Estimates, from a fitted model

For each compound: ML-estimated Vickers hardness [gigapascals]; ML-estimated bulk modulus [gigapascals]; ML-estimated thermal conductivity [W/(m K)]; ML-estimated highest phonon frequency [THz]; ML-estimated characteristic Debye temperature [K]
BCu3Zr, 7.5, 150, 24.2, 17, 380
AlB2Ni2, 13.6, 191, 33.5, 23, 590
B2Cr5Si, 15.4, 220, 18.4, 20, 700
BaO6 (barium ozonide) (space group Pm-3m), 1.61, 25.1, 1.18, 41, 220
Pt2.239Ir0.012Fe0.76Tl0.962Ga0.027, 2.86, 167, 7.4, 5.9, 180
Ni3Sr, 4.44, 92, 15.8, 8.0, 290
Cu6Yb, 3.24, 110, 81, 8.2, 300
Ca0.694La0.306Fe0.3Pd0.7As2, 5.0, 87, 2.85, 7.9, 270
W2Ru21B6, 9.5, 315, 14.3, 17, 420
Cu3Nb, 3.90, 157, 41.4, 7.3, 340
SrZnGe2O6, 6.8, 97, 2.82, 26, 420
Pt0.9Au0.1 (space group Fm-3m), 1.27, 273, 57, 5.6, 240
SSbZn (space group Pbca), 2.72, 43.9, 2.76, 9.3, 250
GeTa3, 9.4, 200, 11.6, 6.1, 260
BaF (barium monofluoride), 1.56, 44.3, 28.6, 5.2, 220
Cr2HZn (space group P21/c), 5.0, 124, 10.8, 27, 480
PtZrWC3, 14.1, 286, 14.6, 27, 440
BCs, 1.62, 11.4, 4.23, 22, 130
Al7CdFe2Ge4Y6 (space group P4/mbm), 6.3, 87, 3.36, 10, 370
Cl3FeNaO14Pr, 2.40, 38.4, 1.91, 37, 340
AgO2Y, 4.65, 116, 6.7, 18, 300
Fe2O5W, 5.9, 138, 2.76, 25, 380
Pd2Ru2Sm (space group I4/mmm), 3.73, 157, 22.3, 7.5, 260
Nb0.4Mn2.6, 7.3, 127, 10.3, 9.4, 430
Fe0.95Hg0.05Se0.963, 1.93, 32.0, 3.91, 8.4, 200
Sr6Mg23S, 1.81, 32.4, 15.4, 8.5, 300
Zn0.67Cu0.33O, 5.2, 130, 5.4, 18, 400
Ti0.93Zr0.07B2, 26.2, 249, 101, 26, 1200
Ti0.54Nb0.46C, 31.2, 270, 39.9, 20, 840
ScRu3Ge0.8C0.2, 8.3, 231, 10.0, 14, 380
Nb0.68Mo0.32, 3.00, 204, 72, 7.8, 330
B2Hf3N, 19.5, 225, 36.5, 21, 490